These calculated values have been blurred a little, so none is exact

At the approximate HSE level, W on the Hf site paired with Al on the Zr site (W_Hf–Al_Zr) in HZO (HfZrO4) in Pc (ordered alloy phase) shows a donor level (0/+1) above Ev of 3.06 eV.

According to approximate HSE, N on the O site paired with Hf on the Si site (N_O–Hf_Si) in alpha-quartz silicon dioxide (remark: Hf_Si–N_O(+3) may not be converged) has a triple donor level (+2/+3) above Ev of 0.61 eV.

At the approximate HSE level, N on O's site next to Ta on Hf's site in monoclinic HfO2 in P21/c shows a transition level (0/+3) above Ev of 1.73 eV.